ML estimates for known or invented materials (not first-principles results):

ML-r²SCAN run on ZrAg4Au3 [#139] finished: predicted E_g = 0.00 eV
ML-r²SCAN+rVV10 run on C8H11SnO5 [#11] finished: hole effective mass m_h* = 5.1 m0
ML-r²SCAN run on Li4SnRuO6 [#5], (1 0 0) face finished: γ_surf = 0.92 J m⁻²
ML-HSE run on Tl2MnSi2S6 [#14] finished: high-frequency dielectric constant = 5.44
an ML model of the study of adsorption in HSE06+D4 (starting from r²SCAN's structures) run on Ni16Cu15TiGe7Si24B [#1], (0 0 1) face finished: HSE06-D4 adsorption energy of OH = -0.73 eV
ML-r²SCAN+rVV10 run on Ra5PS3 [#11] finished: modulus of elasticity in shear = 14.2 GPa
ML-r²SCAN run on film of WZr on amorphous Al2O3 (remark: a learned potential made the glass; this method failed a lab check) finished: WF_eff = 3.70 eV
ML-r²SCAN run on Mg4Pd2InAl [#166] finished: bare plasma frequency ω_pl = 6.62 eV
ML-r²SCAN run on Au6AlSi [#2] finished: predicted E_g = 0.00 eV
ML-GGA-PBEsol run on Fe12Co12CN2 [Fmmm] finished: enthalpy of formation = 0.01 eV/atom
ML-r²SCAN run on crystalline CoTiN2 on amorphous HfO2 with 7 O/nm² between them (remark: a learned potential made the glass; this method failed a lab check) finished: WF_eff = 4.99 eV
ML-r²SCAN+rVV10 run on TeS [#19] finished: average electron effective mass = 0.79 m0